Values estimated by a neural network for real and hypothetical materials (not simulated directly):

ML-hybrid DFT (HSE06) run on ScCrF6 [Fm-3m], (331) surface, from the bulk band edges finished: ionization energy = 10.34 eV
ML-r2SCAN+rVV10 run on monoclinic CrO2H2(100) surface [P21/c, #14], from the bulk band edges finished: ionization energy = 3.60 eV
ML-hybrid DFT (HSE06) run on tetragonal ordered SrGe0.5Si0.5As2(103) surface [I-4, #82], from the bulk band edges finished: ionization energy = 4.20 eV
ML-DFT (r2SCAN) run on rhombohedral calcium nitride bromide(0001) surface [R-3m, #166], from the bulk band edges finished: ionization energy = 5.76 eV
ML-hybrid DFT (HSE06) run on orthorhombic Li2ZnSiSe4(010) surface [Pmn21, #31], from the bulk band edges finished: ionization energy = 6.06 eV
ML-DFT (r2SCAN) run on monoclinic cadmium diphosphate(001) surface [C2/m, #12], from the bulk band edges finished: ionization energy = 8.04 eV
ML-hybrid DFT (HSE06) run on tetragonal Rb2CoSnTe4(001) surface [I-42m, #121], from the bulk band edges finished: ionization energy = 3.92 eV
ML-hybrid DFT (HSE06) run on monoclinic MgAl2SnN4(010) surface [Pc, #7], from the bulk band edges finished: ionization energy = 6.09 eV
ML-DFT (r2SCAN) run on H8C9N3O4 [P-6], (12-31) surface, from the bulk band edges finished: ionization energy = 5.97 eV
ML-DFT (r2SCAN) run on trigonal ScTiSbO6(10-10) surface [P-31c, #163], from the bulk band edges finished: ionization energy = 7.22 eV
ML-hybrid DFT (HSE06) run on rhombohedral La2SnTcO6(11-20) surface [R-3, #148], from the bulk band edges finished: ionization energy = 4.93 eV
ML-hybrid DFT (HSE06) run on orthorhombic boron subarsenide(100) surface [Cmcm, #63], from the bulk band edges finished: ionization energy = 6.61 eV